Rough figures, taken from calculations and perturbed at random

One N atom in an interstitial position and the H interstitial side by side in wurtzite GaN in P63mc was studied in approximate HSE06, where its charge-conserving binding energy for H_i(+1) + N_i(+1) → H_i–N_i(+2) equals -0.08 eV.

Zr substituting for Hf next to a Cu interstitial in monoclinic HfO2 in P21/c was studied in approximate HSE06, where its binding energy of the pair in charge state +1 equals -0.39 eV.

Within approximate HSE06, C on Al's site next to a vacancy of O in α-Al2O3 (remark: C_Al–v_O(-4) can rearrange into a lower defect; C_Al–v_O(-4) may not be converged; C_Al–v_O can rearrange into a lower defect; the host may rearrange around C_Al–v_O(-4); the host may rearrange around C_Al(-3)) is found to have a complex binding energy with E_F at the conduction band's bottom of 2.17 eV.

Within approximate HSE06, germanium on the aluminum site paired with the nitrogen vacancy in wurtzite AlN is found to have a Fermi-level-dependent binding energy at the valence band's top of -1.82 eV.

A missing O atom beside a Ca_Zr substitution in baddeleyite (ZrO2) was studied in approximate HSE06, where its charge-conserving binding energy for Ca_Zr(-2) + v_O(0) → Ca_Zr–v_O(-2) equals 0.19 eV.

Al occupying one Ga site adjacent to Be at a site normally held by Ga in β-Ga2O3 was studied in approximate HSE06, where its fixed-charge binding energy (q = +1) equals -0.11 eV.

A single C atom replacing S next to Re substituting for Mo in molybdenite (MoS2) in P63/mmc was studied in approximate HSE06 (remark: the donor level of Re_Mo is probably too deep), where its binding energy with the Fermi level at the conduction band's bottom equals 0.87 eV.

The S_Si-C_i pair in silicon was studied in approximate HSE06 (remark: S_Si–C_i(0) can rearrange into a lower defect; S_Si–C_i(0) has rearranged away from the named sites; S_Si–C_i can rearrange into a lower defect), where its binding energy with pair and constituents neutral equals 2.5 eV.

O at an interstitial site and Ge substituting for Si side by side in 4H-SiC was studied in approximate HSE06, where its equilibrium binding energy at mid-gap equals -0.53 eV.

Sc on Hf's site next to Ta on Hf's site in Hf0.5Zr0.5O2 in hafnia's polar orthorhombic form, with Hf and Zr in alternate (001) planes was studied in approximate HSE06, where its binding energy (positive if they attract) (Fermi level at mid-gap) equals 0.6 eV.